Calculated results with some random noise added

## Hf0.5Zr0.5O2 in hafnia's polar orthorhombic form, with Hf and Zr in alternate (001) planes, complex of Ga substituting for Hf and Sr occupying one Hf site at nearest-neighbour separation
approximate HSE06 results
complex binding energy with E_F at mid-gap: 0.05 eV

## cubic CaF2, F_i defect paired with substitutional Na on the Ca site at nearest-neighbour distance
approximate HSE06 results
binding energy (Fermi level at the conduction band's bottom): -0.2 eV

## InGaZnO4 (P2/m), interstitial F adjacent to the Mg-on-Zn substitution, an ordered alloy
approximate HSE06 results
remark: Mg_Zn–F_i can rearrange into a lower defect; F_i can rearrange into a lower defect
energy lowering upon pairing, Mg_Zn(0) + F_i(+2) → Mg_Zn–F_i(+2): 0.55 eV

## monoclinic HfO2 (P21/c), single C atom replacing O paired with Mg occupying one Hf site at nearest-neighbour distance
approximate HSE06 results
defect-pair binding energy for C_O(+2) + Mg_Hf(-2) → C_O–Mg_Hf(0): 2.34 eV

## quartz-type GeO2, Hf_Ge substitutional defect next to a single Al atom replacing Ge
approximate HSE06 results
binding energy when E_F lies at mid-gap: -0.13 eV

## diamond cubic Si, complex of a Sn atom occupying a Si site and a vacant Si site
approximate HSE06 results
association energy for Sn_Si(0) + v_Si(-1) → Sn_Si–v_Si(-1): 1.4 eV

## zinc-blende GaAs (F-43m), first-neighbour pair formed by the Si-on-Ga substitution and one Sn atom in place of a host Ga atom
approximate HSE06 results
binding energy (positive if they attract) (between neutral defects): -0.48 eV

## rutile SnO2, Nb_Sn-Sb_Sn complex
approximate HSE06 results
pair binding energy (Nb_Sn(+1) + Sb_Sn(+1) → Nb_Sn–Sb_Sn(+2)): -0.79 eV

## cubic Sc2O3, aluminum atom occupying a scandium site paired with a F_O substitution
approximate HSE06 results
binding energy (positive if they attract) (Al_Sc(0) + F_O(0) → Al_Sc–F_O(0)): -0.13 eV

## wurtzite ZnO, Li on Zn's site next to S on O's site
approximate HSE06 results
remark: Li_Zn probably holds its hole too weakly here
stabilization energy of the pair in Li_Zn(-1) + S_O(0) → Li_Zn–S_O(-1): 0.08 eV

## cuprite Cu2O, vacancy of Cu next to a vacancy of O
approximate HSE06 results
remark: the host may rearrange around v_Cu(0)
neutral-state association energy: 0.28 eV

## monoclinic ZrO2 (P21/c), Hf_Zr-Si_Zr pair
approximate HSE06 results
defect-pair binding energy for Hf_Zr(0) + Si_Zr(0) → Hf_Zr–Si_Zr(0): -0.51 eV